Machine-learning estimates, not calculations

When BaMg2As2(0001) on tetragonal BaTiO3(110) is calculated with estimated r²SCAN+rVV10, the interface separation energy is 1.12 J/m².

When monoclinic BiVO4(010) on BaSnF6(10-10) is calculated with estimated r²SCAN+rVV10, the interface separation energy is 0.49 J/m².

When ZrB2(10-11) on Tc(0001) is calculated with estimated r²SCAN+rVV10, the interface separation energy is 4.42 J/m².

When SrPd2(111) on monoclinic MoO2(100) is calculated with estimated r²SCAN+rVV10, the interface separation energy is 1.67 J/m².

When Pnma CoB(110) on I4/mcm TiSb2(110) is calculated with estimated r²SCAN+rVV10, the interface separation energy is 2.84 J/m².

We ran estimated r²SCAN+rVV10 on P21/c SrBiO3(011) on P63/mmc MgMoN2(10-10) and found that its interface separation energy is 2.15 J/m².

When P6222 TaGe2(10-10) on P21/c La2SiO5(100) is calculated with estimated r²SCAN+rVV10 (remark: this method failed a lab check: work of separation), the interface separation energy is 1.4 J/m².

When R-3m Sb(01-15) on Fm-3m NaH(100) is calculated with estimated r²SCAN+rVV10 (remark: this method failed a lab check: work of separation), the interface separation energy is 0.29 J/m².